Estimated by a model fitted to DFT

Within ML-estimated HSE06, the P_O-Si_Hf associate in monoclinic hafnium(IV) oxide (P21/c, no. 14) (remark: shallow levels aren't counted) is found to have a transition level above valence band (+7/+5) of 1.07 eV.